formula	space group	method	zero-frequency electronic birefringence Δn(0)
monoclinic ScFeSi2O7	C2, monoclinic	ML-r²SCAN shifted to the HSE06 gap	0.051
triclinic BCuO5Nb	P-1, triclinic	ML-r²SCAN shifted to the HSE06 gap	0.161